1. Bi3Y10Te3 (11-20) surface (space group P-62m): ML-r2SCAN meta-GGA specific surface energy 0.81 J/m^2
2. HfB4O8 (space group C2/c), (100) surface, from the bulk band edges: ML-r2SCAN meta-GGA ionization potential (IP) 8.10 eV